ML estimates for known or invented materials

- WNi4/AlSb (001) contact: ML-DFT (r2SCAN) interface energy 0.43 J/m2